{"formula": "Cd2As3P", "sg": "C2", "xc": "ML-r2SCAN + SOC", "valence spin splitting [meV]": 13.29}
{"formula": "P2S2O9", "sg": "Cc", "case": "at 300 K", "xc": "ML-r2SCAN meta-GGA", "isochoric heat capacity [MJ/(m³ K)]": 1.93}
{"formula": "SrPdSb", "sg": "P63/mmc", "xc": "ML-r2SCAN meta-GGA", "elastic constant (C13) [GPa]": 31}
{"formula": "SmCoSeO6", "sg": "P312", "xc": "ML-HSE06 hybrid DFT", "refractive index": 2.05}
{"formula": "Nb5Cr4Fe15Ru16", "sg": "Cm", "xc": "ML-r2SCAN meta-GGA", "formation energy with spin-orbit coupling [eV/atom]": -0.05}
{"formula": "In0.5625Ga0.4375As/In0.5Ga0.5As0.125P0.875, (001) orientation, at the in-plane lattice constant of InP", "xc": "ML-HSE06 + SOC", "predicted second layer's gap [eV]": 1.28}
{"formula": "TiCrSnO6", "sg": "P42nm", "xc": "ML-r2SCAN+U", "longitudinal sound speed [km/s]": 8.14}
{"formula": "SrIr2PdGa4", "sg": "R-3m", "xc": "ML-r2SCAN meta-GGA", "transverse sound speed [km/s]": 2.14}
{"formula": "AgBiS2", "sg": "Pnma", "xc": "ML-r2SCAN meta-GGA", "vibrational free energy (100 K) [meV/atom]": 17.3}
{"formula": "Al3O3(PO4)", "sg": "R3m", "xc": "ML-r2SCAN meta-GGA", "Debye temperature [K]": 811}
{"formula": "Ag2H2Ta2O7", "sg": "Fddd", "xc": "ML-r2SCAN + SOC", "valence spin splitting coefficient α [eV Å]": 0.0000}
{"formula": "Al2SnSb", "sg": "P4/mmm", "xc": "ML-r2SCAN meta-GGA", "transverse sound speed [km/s]": 1.78}
{"formula": "VZn3Cu3Ir2Ru3", "sg": "R-3m", "xc": "ML-r2SCAN meta-GGA", "density [g/cm³]": 12.0}
{"formula": "La2V5Ge2", "sg": "P4/mmm", "xc": "ML-r2SCAN meta-GGA", "lowest plasmon [eV]": 14.5}
{"formula": "Ba2Si2Ge6Te3Se15", "sg": "P-1", "xc": "ML-r2SCAN+rVV10 and r2SCAN", "elastic constant (C11) [GPa]": 45}
{"formula": "LaSiGeP", "sg": "P4/nmm", "xc": "ML-r2SCAN meta-GGA", "sunlight absorbed by an opaque piece [%]": 49.3}